Machine-learning estimates, not calculations

compound & symmetry & system & functional & remark & result \\
\hline
3C-SiC & F-43m & interstitial C next to interstitial Li & ML-estimated HSE06 & shallow levels aren't counted & transition level below conduction band (+3/+2) 1.97 eV \\
rutile TiO$_{2}$ & - & Ga$_{Ti}$–Cu$_{i}$ center & estimated HSE06 & shallow levels aren't counted & transition level below conduction band (0/-1) 0.18 eV \\
beta-Ga$_{2}$O$_{3}$ & - & Cu$_{Ga}$–Mg$_{Ga}$ center & ML-estimated HSE06 & shallow levels aren't counted & transition level below conduction band (-2/-3) 0.87 eV \\
sinoite (Si$_{2}$N$_{2}$O) & - & In$_{Si}$–Y$_{Si}$ center & surrogate HSE06 & shallow levels aren't counted & transition level below conduction band (0/-1) 5.39 eV \\
monoclinic HfO$_{2}$ & - & Mg$_{Hf}$–Na$_{Hf}$ center & ML-HSE06 & shallow levels aren't counted & transition level below conduction band (0/-1) 4.83 eV \\
alpha-Al2O3 & R-3c & Li on Al's site next to interstitial F & ML-predicted HSE06 & shallow levels aren't counted & transition level below conduction band (-2/-3) 5.02 eV \\
tetragonal SrTiO3 & I4/mcm & Y on Ti's site next to interstitial F & ML-HSE06 & shallow levels aren't counted & transition level below conduction band (0/-1) 2.82 eV \\
cubic C & Fd-3m, cubic & O$_{C}$–C$_{i}$ center & ML-predicted HSE06 & shallow levels aren't counted & transition level below conduction band (0/-1) 1.58 eV \\